{"compound": "Sc2Cu2P3", "space_group": "R-3m, no. 166", "system": "(0001) slab", "method": "ML-DFT-r2SCAN", "O adsorption energy (r2SCAN) [eV]": 1.01}
{"compound": "RbLuSe2(0001)/ZnTe(110) junction", "method": "ML-r2SCAN+rVV10 with HSE06 band edges", "VBO (RbLuSe2 − ZnTe) [eV]": 1.91}
{"compound": "C in Al at 650 K", "method": "ML-DFT-r2SCAN", "free energy of solute segregation to grain boundaries [eV]": -0.47}
{"compound": "Ag5TeS6", "space_group": "C2/m, no. 12", "system": "(20-1) slab", "method": "ML-RPBE", "*OH adsorption energy ΔE from RPBE [eV]": 0.83}